Surrogate-model predictions

cubic V3Sn (100)/hexagonal technetium (0001) interface | ML-predicted r2SCAN+rVV10 | interface separation energy 4.38 J/m2
P42/mnm IrO2(101) on P63/mmc Ta2AlC(0001) | ML-predicted r2SCAN+rVV10 | interface separation energy 5.86 J/m2